Formula; Symmetry; Case; Theory; Remark; Result
Zn3MoO6; R3; Zn and Mo on each other's sites, charge: 0; ML-r2SCAN meta-GGA; -; defect formation energy E_form of a closely spaced antisite pair 2.11 eV
β-Al0.5In0.5GaO3/β-Al1.25Ga0.75O3 on β-Al0.75In0.5Ga0.75O3(010); -; -; an ML model of a dielectric-dependent hybrid + SOC; this method failed a lab check; valence band offset ΔE_v (positive if lower in β-Al1.25Ga0.75O3) 0.24 eV
a-Pr0.9Sc0.1O1.5/4H-SiC interface; -; -; ML-r²SCAN with hybrid band edges; "a learned potential made the glass; this method failed a lab check; 4f levels left out"; conduction band offset ΔE_c (positive if lower in 4H-SiC) -0.13 eV
bilayer CoSb2F12; -; -; ML-r²SCAN+rVV10; this method failed a lab check; work of adhesion (W_ad) 0.295 J/m2
Ca2Cu2MoW3O16; P-1; -; ML-HSE06 hybrid DFT; -; estimated bandgap 3.72 eV
hexagonal BN(0001)/tetragonal Bi2O2S(101) stack; -; -; ML-r²SCAN+rVV10; this method failed a lab check; ideal work of separation (W_sep) 0.32 J/m2
ScPdPt4Al2; I4/mmm; -; ML-r2SCAN meta-GGA; -; ΔE_f -1.09 eV atom⁻¹
Ca4Sb2Te; I-42d; Vac_Te^{0} center, Te-rich; ML-r²SCAN+rVV10; -; E_form 4.50 eV